Output of a DFT surrogate for real and hypothetical materials (not first-principles results)

At the ML-r2SCAN with HSE06 band edges level, V on Ti's site in TiHfO4 in F-43m (in the growth that favours it most) (remark: further charges may be stable) shows a formation energy with Fermi level in mid gap of 0.21 eV.

According to ML-r2SCAN meta-GGA, the (015) face of YPtSi2 in Immm has an adsorption energy of F by r2SCAN of -2.09 eV.

At the ML-r2SCAN meta-GGA level, Ca2AlRhO5 in Cmc2_1 (300 K) shows an isotopically pure lattice thermal conductivity of 7.0 W/(m K).

At the ML-r2SCAN meta-GGA level, LaSi on O-terminated diamond(111) shows an interface energy of -5.91 J/m².

At the ML-r2SCAN+rVV10 with HSE06 band edges level, Fm-3m ZrC(100) on Pmc21 InGaN2(010) [wurtzite (10-10)] (remark: this method failed a lab check) shows an electron barrier of 0.13 eV.

According to ML-r2SCAN meta-GGA, CeSi5 in P2_1/m has a bulk modulus of 80 GPa.

At the ML-HSE06 + spin-orbit coupling level, the AlGaN (Al content 37.5%)/In0.0625Al0.6875Ga0.25N heterojunction grown on GaN(10−10) (remark: this method failed a lab check) shows an electron barrier from the first layer into the second of 0.13 eV.

At the ML-HSE06 hybrid DFT level, Cu2NbSe4 in P-42m shows an estimated band gap of 0.00 eV.

According to ML-evGW0, GaSiN2 in P-42c has an estimated band gap of 3.75 eV.

According to ML-r2SCAN with HSE06 band edges, TiFe deposited on 3C-SiC (110) (remark: this method failed a lab check) has an electron barrier of 0.32 eV.

According to ML-HSE06 hybrid DFT, amorphous Si-Mg-La-O-N (cation ratio Si:Mg:La = 93:4:3, N/(N+O) = 0.11) (remark: a learned potential made the glass) has an estimated gap with tail states of 5.00 eV.

According to ML-r2SCAN meta-GGA, Ta3Ca on amorphous ZrO2 with 2 O/nm² between them (remark: a learned potential made the glass) has a unrelaxed work of separation of 3.36 J/m².